Approximate values from a learned model for real and hypothetical materials.

Calculations on W2La2Si4O11 in Cmmm with ML-r2SCAN+U yield an average electron effective mass of 1.62 mₑ.
Calculations on Cu3Te2PbSe10 in Pca2_1 with ML-r2SCAN yield an E_form of -0.15 eV atom⁻¹.
With ML-PBEsol+U, we obtain for Lu4Ni5O11 in P-3 a high-frequency dielectric constant of 5.18.
Calculations on the (010) surface of Ca2Nb2O7 in Cmcm with ML-r2SCAN yield an ionization potential (IP) of 6.79 eV.